A fitted model's guesses for known or invented materials.

Compound, Space group, Case, Functional, Remark, Result
CaAcGe3, Cmcm, (010) surface, ML-r2SCAN, -, E_vac − EF 2.30 eV
MnRh2ZrAl3, R3m, -, ML-r2SCAN, -, shear elastic modulus 71 GPa
non-crystalline 51.8SiO2-17.6B2O3-20ZnO-10.6MgO (mol%), -, -, ML-r2SCAN+rVV10, a learned potential made the glass, elastic modulus (E) 56 GPa
HfTiSn2, P-3m1, -, ML-r2SCAN, -, predicted Eg 0.00 eV